Provenance: each value below was estimated by a machine-learned model emulating the named method, and none was calculated or measured. Some random noise has been added.

The ML-predicted r2SCAN prediction for the work of separation of β-gallia-type Ga2O3(100) coated with Pt(111), with 7.6 atoms/nm² of B at the boundary (remark: not checked against measurements) is 0.9 J/m².
For the work of separation for an interface holding F at 2.5 atoms per nm² between Mg(0001) and LaB6(111) (calcium hexaboride structure) (remark: this method has passed no lab check, and failed one on pairs that react), the ML-predicted r2SCAN+rVV10 value is 1.1 J/m².
Within ML-predicted r2SCAN+rVV10, the relaxed work of separation (cost per unit area of detaching the film, with the impurity on the more favourable face) for an interface holding 3.7 Mg atoms per square nanometre between Pt(111) and lithium niobate-type LiNbO3(11-20) (remark: this method failed a lab check: a work of adhesion's change between two substrates) comes to 1.7 J/m².
Using ML-predicted r2SCAN+rVV10, we find that the relaxed work of separation (impurity left on the energetically preferred surface) for La(001) on YF3(010) (β-YF3 structure) with 1.1e15 atoms/cm² of F trapped beneath the film (remark: this method failed a lab check: a work of adhesion's change between two substrates) is about 1.0 J/m².
Checked the ML-predicted r2SCAN interfacial work of separation (both surfaces relaxed, impurity retained by the one that binds it more strongly) for Al-ended AlB2(0001) (aluminium diboride structure) covered first with 5.7 atoms/nm² of H and then with In(101) (remark: not checked against measurements) and got 0.6 J/m2.
Note on Pt(001) in contact with Re-ended rhenium diboride-type ReB2(0001) across an interface containing 1/3 ML of O (remark: not checked against measurements): interfacial work of separation with ML-predicted r2SCAN is 2.49 J/m².
Method: ML-predicted r2SCAN; property: relaxed separation work (lower of the values for leaving the impurity on the film or on the substrate); structure: the Cd(0001)-on-B-ended NbB2(0001) (aluminium diboride structure) interface carrying S at a coverage of 1/4 ML (remark: not checked against measurements); value: 0.7 J/m2.
ML-predicted r2SCAN+rVV10 relaxed separation work for the In(101)/YF3(010) (β-YF3 structure) interface after the addition of 3.6e14 atoms/cm² of Cl (remark: this method failed a lab check: a work of adhesion's change between two substrates): about 0.4 J/m2.
